| formula | theory | remark | valence offset (film less substrate) [eV] |
|---|---|---|---|
| film of defect chalcopyrite ZnIn2Se4(100) on orthorhombic Sr2Nb2O7(010), fit 2 | ML-r2SCAN+rVV10 with HSE06 band edges | - | 0.7 |
| film of Nowotny–Juza LiZnN(110) on cubic PbS(100) | ML-r2SCAN+rVV10 with HSE06 band edges | - | -0.4 |
| film of rhombohedral Ba2PCl(10-14) on B1 LiF(100) | ML-r2SCAN+rVV10 with HSE06 band edges | - | 5.9 |
| Pca21 CoAsS(120) on Ia-3 Mg3P2(110) | ML-r2SCAN+rVV10 with HSE06 band edges | - | 0.4 |
| film of monoclinic Nb2O5(100) on tetragonal CuGaSe2(101) | ML-r2SCAN+rVV10 with HSE06 band edges | - | -3.3 |
| film of orthorhombic perovskite YScO3(100) on rhombohedral RbLuSe2(10-11) | ML-r2SCAN+rVV10 with HSE06 band edges | - | -2.0 |
| film of cubic RbBr(100) on cubic InP(100), fit 2 | ML-r2SCAN+rVV10 with HSE06 band edges | - | -2.4 |
| film of tetragonal Ca3BN3(110) on orthorhombic Rh2S3(100) | ML-r2SCAN+rVV10 with HSE06 band edges | - | 0.3 |
| film of mullite-type Bi2Al4O9(010) on tetragonal AgGaSe2(101) | ML-r2SCAN+rVV10 with HSE06 band edges | - | -1.8 |
| Fm-3m CaF2(111) on Cmcm TlI(010), fit 2 | ML-r2SCAN+rVV10 with HSE06 band edges | - | -4.5 |
| film of TiO2(101) [I41/amd] on trigonal TiS2(0001) | ML-r2SCAN+rVV10 with HSE06 band edges | - | -2.2 |
| film of tetragonal AlInP2(112) [zincblende (110)] on antifluorite K2S(111), fit 4 | ML-r2SCAN+rVV10 with HSE06 band edges | - | -0.9 |
| film of tetragonal Ga2AsP(112) [zincblende (110)] on cubic CdS(110) | ML-r2SCAN+rVV10 with HSE06 band edges | - | 1.3 |
| film of cation-ordered rock-salt Li3NbO4(100) on kesterite-type Cu2ZnSnS4(100) | ML-r2SCAN+rVV10 with HSE06 band edges | - | -1.3 |
| film of cubic KCl(100) on monoclinic LuNbO4(110) | ML-r2SCAN+rVV10 with HSE06 band edges | - | -0.9 |
| film of orthorhombic FeSe2(101) on cubic Si(110) | ML-r2SCAN+rVV10 with HSE06 band edges | - | -0.2 |
| Fm-3m Mg2Si(110) on Fm-3m CdF2(110) | ML-r2SCAN+rVV10 with HSE06 band edges | - | 5.2 |
| film of 4H-CdBr2(0001) [4H polytype] on rhombohedral CuAlO2(01-12) | ML-r2SCAN+rVV10 with HSE06 band edges | - | -2.1 |
| film of orthorhombic InPO4(011) on cubic ZnAl2O4(100) | ML-r2SCAN+rVV10 with HSE06 band edges | - | 0.0 |
| film of orthorhombic CaNb2O4(010) on cubic Ge(111) | ML-r2SCAN+rVV10 with HSE06 band edges | - | -0.2 |
| I4/mmm Sr2TiO4(001) on R-3m KYS2(10-14) | ML-r2SCAN+rVV10 with HSE06 band edges | - | -1.3 |
| P-6m2 InSe(0001) on Fm-3m CaF2(111) | ML-r2SCAN+rVV10 with HSE06 band edges | - | 4.0 |
| film of pyrochlore Gd2Ti2O7(100) on orthorhombic RuSb2(110) | ML-r2SCAN+rVV10 with HSE06 band edges | 4f levels left out | -3.1 |
| film of cubic ZnSe(110) on corundum-type Cr2O3(0001) | ML-r2SCAN+rVV10 with HSE06 band edges | - | 1.1 |
| film of tetragonal ZnGeP2(100) on orthorhombic TlF(100) | ML-r2SCAN+rVV10 with HSE06 band edges | - | 1.0 |
| Fm-3m Mg2Ge(111) on F-43m GaP(110) | ML-r2SCAN+rVV10 with HSE06 band edges | - | 0.8 |
| film of sodalite-type Ca4Al6O13(100) on monoclinic Te2O5(10-1), fit 2 | ML-r2SCAN+rVV10 with HSE06 band edges | - | 0.6 |
| film of cubic LiCl(100) on rhombohedral Al2O3(01-12) | ML-r2SCAN+rVV10 with HSE06 band edges | - | 0.0 |
| film of trirutile-type MgTa2O6(101) on cubic Ge(100), fit 2 | ML-r2SCAN+rVV10 with HSE06 band edges | - | -3.9 |
| film of tetragonal InGaSb2(001) [zincblende (100)] on hexagonal WS2(0001) | ML-r2SCAN+rVV10 with HSE06 band edges | - | 1.2 |
| film of α-SrTa2O6(001) on cubic NaBr(100), fit 2 | ML-r2SCAN+rVV10 with HSE06 band edges | - | -1.1 |
| I-4 Hg2GeSe4(001) on I-42d ZnSnAs2(110) | ML-r2SCAN+rVV10 with HSE06 band edges | - | -0.8 |